Estimated by a model fitted to DFT

With estimated HSE06 hybrid DFT, we obtain for Zn substituting for Al adjacent to vanadium at an interstitial site in α-Al2O3 [R-3c] (remark: shallow levels aren't counted) a transition level above valence band (0/-1) of 6.64 eV.
Calculations on the nearest-neighbour configuration of a single La atom replacing Hf and interstitial N in monoclinic HfO2 with estimated HSE06 (remark: shallow levels aren't counted) yield a ε(+3/+2) − E_V of 0.31 eV.
Calculations on the nearest-neighbour configuration of Lu substituting for Si and B at a site normally held by Si in quartz (SiO2) [P3221] with ML-estimated HSE06 (remark: shallow levels aren't counted) yield a (0/-1) level measured from the valence band maximum of 2.24 eV.
With surrogate HSE06, we obtain for the H_i defect and one Ag atom in place of a host Al atom side by side in w-AlN (remark: shallow levels aren't counted) a location of ε(0/-1) above the valence band edge of 1.52 eV.